Within ML-r2SCAN, Nb$_4$MnGa$_3$ (space group Pmm2) is found to have a plasma energy of 2.71 eV.
Within ML-r2SCAN, an Ag gate on SiO$_2$ (remark: a learned potential made the glass) is found to have an unrelaxed W$_{ad}$ of 0.19 J/m².
Within ML-HSE06 on a learned potential's paths, O vacancy hopping in PbHfO$_3$ (space group R3c) (ion charge: -2, path: the easiest) is found to have a barrier height for migration of 0.50 eV.
In0.375Al0.5Ga0.125N/Al0.5625Ga0.4375N on AlN(0001) was studied in ML-HSE06 with spin–orbit coupling (remark: this method failed a lab check), where its E$_c$(Al$_{0.5625}$Ga$_{0.4375}$N) - E$_c$(In$_{0.375}$Al$_{0.5}$Ga$_{0.125}$N) equals 1.31 eV.